# Learned estimates of DFT results (not simulated directly)

Cd2La8ScZr6 in Pm-3n by ML-DFT (r2SCAN) => bulk modulus B0 45 GPa
amorphous GeSeS (atomic ratio Ge:Se:S = 13:78:9) by ML-r2SCAN+D3 (remark: a learned potential made the glass) => form. energy 0.0 eV/atom
AlIn in Pbcm, (001) facet by ML-r2SCAN+rVV10 => specific surface energy 0.6 J/m²
Rb4ThMo4O16 in C2/c, La on Th's site, in the growth that favours it most by ML-r2SCAN with HSE06 band edges (remark: further charges may be stable) => formation energy for EF in the middle of the band gap 0.6 eV
Al7Ni5Y in Imm2, (001) facet by ML-DFT (r2SCAN) => meta-GGA (r2SCAN) adsorption energy for *O -2.1 eV
HO2Pr in Pmn2_1, (010) facet by ML-DFT (r2SCAN) (remark: 4f levels left out) => ionization energy 5.0 eV
amorphous Si–Nb–Hf–O (21.8 at.% Si, 7.7 at.% Nb, 2.6 at.% Hf and 67.9 at.% O) by ML-DFT (r2SCAN) (remark: a learned potential made the glass) => static relative permittivity εr 6.5
As6Ce2Sr3U in P3m1 by ML-r2SCAN+rVV10 => bulk modulus B0 59 GPa
amorphous NiMoB (atomic ratio Ni:Mo:B = 47:16:37) by ML-DFT (r2SCAN) (remark: a learned potential made the glass; the modulus is about 15% above a fully relaxed glass's) => E 194 GPa
N2Nb3 in Pbcn by ML-r2SCAN+rVV10 => estimated Eg 0.0 eV
Ho3TlN in Pm-3m by ML-hybrid DFT (HSE06) (remark: 4f levels left out) => estimated Eg 0.0 eV
HoNbGe in P4/nmm, (001) surface by an ML model of the study of adsorption in HSE06 (starting from r2SCAN's structures) => HSE06 adsorption energy of H -0.5 eV
Ca2GeO4 in Fddd, native oxygen interstitial by ML-r2SCAN with HSE06 band edges (remark: further charges may be stable) => (+1/0) thermodynamic transition level above the valence band edge 1.1 eV
amorphous As55Te29S16 by ML-DFT (r2SCAN) (remark: a learned potential made the glass) => static relative permittivity εr 18
Cl2HfI4Tl2 in C2/m by ML-hybrid DFT (HSE06) => estimated Eg 3.0 eV
La2Mg6In18Ga13 in C2/m by ML-DFT (r2SCAN) => electrical resistivity at 300 K 46 micro-ohm cm
SrHfN2 in R-3m, (10-14) surface by ML-r2SCAN+rVV10 => ionization energy 2.9 eV
MgMn6O12 in Cc by ML-DFT (r2SCAN) => hole effective mass 10 m_0
AsCuPb in P4/nmm by ML-DFT (r2SCAN) => shear elastic modulus 14 GPa
amorphous GeSiTeSe (atomic ratio Ge:Si:Te:Se = 4:23:20:53) by an ML model of a learned potential => ρ 3.7 g/cc
Cl3H5Pb2Te in Pca2_1 by ML-r2SCAN+rVV10 => electron effective mass m* 0.5 m_0
LaZnBPd8Pt5 in P6/mmm by ML-DFT (r2SCAN) => estimated Eg 0.0 eV
P-42_1m BaSe3 (100)/P6_3mc PbI2 (0001) interface by ML-r2SCAN+rVV10 with HSE06 band edges => Ev(BaSe3) - Ev(PbI2) 0.7 eV
CoF8Sn2 in C2/m by ML-r2SCAN+U => electron effective mass m* 1.3 m_0
Al2InO6Sc in Pmn2_1 by ML-DFT (r2SCAN) => shear elastic modulus 113 GPa
AgGaHg2S4 in I-42m, substitutional praseodymium impurity at the silver site, in the growth regime where the defect forms most readily by ML-r2SCAN with HSE06 band edges (remark: further charges may be stable) => formation energy for EF in the middle of the band gap 0.7 eV
amorphous Hf54Bi24Ta18La4 oxide by ML-r2SCAN+rVV10 (remark: a learned potential made the glass) => energy of formation from the elements -3.1 eV/atom
V5AsC2 in Immm, (010) surface by ML-DFT (r2SCAN) => vacuum work function 3.7 eV
ZrInNi2N in P4/nmm by ML-DFT (r2SCAN) => estimated Eg 0.0 eV
Cs11H30KRe3Y in R-3m by ML-DFT (r2SCAN) => bulk modulus B0 16 GPa
FeNi4O4 in Cmmm, (111) facet by ML-DFT (r2SCAN) => specific surface energy 1.1 J/m²
Cu3Au (111)/single-layer MoTe2 contact by ML-r2SCAN+rVV10 with HSE06 band edges (remark: this method failed a lab check) => n-type Schottky barrier height 0.5 eV